# Properties predicted by machine learning for known or invented materials (not first-principles results)

Formula & Space group & Functional & ε″ (interband, 0.5 eV) \\
\hline
Cu₃PtPd₂ & Cmmm & ML-r²SCAN & 42 \\
YSb & P6₃/mmc & ML-r²SCAN & 2.5 \\
ScAuSi2 & P4/nmm & ML-r²SCAN & 63 \\
ZnPt₄Co₃ & I4/mmm & ML-r²SCAN & 57 \\
InBa₂SrO & P4/mmm & ML-r2SCAN+rVV10 & 14 \\
SrZn2Al9 & R-3m & ML-r²SCAN & 185 \\
BiTiCo₂ & P6₃/mmc & ML-r²SCAN & 26 \\
GeCu₃Ni₄C₁₂ & Im3̄ & ML-r2SCAN+U & 38 \\
HfYCa₂P₄ & P2/m & ML-r²SCAN & 16 \\
SnZn₂Rh₄Y & P4/mmm & ML-r²SCAN & 23 \\
PtMn₉Sc₂ & P4/mmm & ML-r²SCAN & 51 \\
Os₂In₈Ti₁₆Se₃N₃ & Immm & ML-r²SCAN & 55 \\
SiIrS₄ & C2/m & ML-r2SCAN+rVV10 & 20 \\
Ru₄TiTa₃ & Cm & ML-r²SCAN & 59 \\
Ni₂Ca₈CN & Im3̄m & ML-r²SCAN & 26 \\
Ga₃PtNi₄La₂ & I4̄2m & ML-r²SCAN & 87 \\
FeNiPt₆Sr₂ & R3̄m & ML-r²SCAN & 58 \\
IrMgBaSi & P4/nmm & ML-r²SCAN & 30 \\
PtNdSb & P6₃mc & ML-r²SCAN & 8 \\
Co₄ThHo & Pmmm & ML-r²SCAN & 46 \\
Sn₂Cu₃Sr₂ & C2/m & ML-r²SCAN & 34 \\
TiPtZn2 & P21/m & ML-r²SCAN & 48 \\
SnIrCoTi & P3̄m1 & ML-r²SCAN & 12 \\
MoCr2Si & P42/mmc & ML-r²SCAN & 62 \\
Rh₃Cu₁₂Nb₃Hf & F4̄3m & ML-r²SCAN & 113 \\
Pt₅Ag₂Sb & Pbam & ML-r²SCAN & 88 \\
TiTbSi & P4/nmm & ML-r²SCAN & 25 \\
Zn₂LaGe & P6₃/mmc & ML-r²SCAN & 23 \\
FeRh2InB & P4/mmm & ML-r²SCAN & 36 \\
LaMn2Ge2 & I4/mmm & ML-r²SCAN & 24 \\
CaZn4In6Si & I4/mcm & ML-r²SCAN & 154 \\
AuPd₁₄SnFe₂Se & P3m1 & ML-r²SCAN & 88 \\